# Approximate values from a learned model for real and hypothetical materials

When the (20-1) surface of NiZrO3 [C2/m] is calculated with ML-GGA-PBEsol, the ionisation energy is 5.62 eV.

We ran ML-r²SCAN on a (001) slab of TaLaNaRbO₅ [P4/nmm, tetragonal] and found that its ionisation energy is 4.06 eV.

We ran ML-r2SCAN+rVV10 on a (20$\bar{1}$)-oriented surface of Na$_{4}$HgSe$_{3}$ [No. 9] and found that its ionisation energy is 4.14 eV.

When a (20$\bar{1}$)-oriented surface of Ba$_{3}$S$_{4}$I$_{2}$ [No. 15] is calculated with ML-r2SCAN+rVV10, the ionisation energy is 5.15 eV.

When a (1$\bar{1}$1)-oriented surface of C$_{4}$H$_{8}$ClF$_{2}$NO$_{2}$ [No. 2] is calculated with ML-r2SCAN+rVV10, the ionisation energy is 6.77 eV.

When a (01$\bar{1}$4)-oriented surface of ordered GaSe$_{0.5}$S$_{0.5}$ [No. 164] is calculated with ML-r2SCAN+rVV10, the ionisation energy is 5.81 eV.

We ran ML-r2SCAN+rVV10 on the (01-12) surface of NO2 [R-3] and found that its ionisation energy is 7.33 eV.

We ran ML-r²SCAN on a (001)-oriented surface of Ca$_{2}$GeSe$_{4}$ [No. 62] and found that its ionisation energy is 5.62 eV.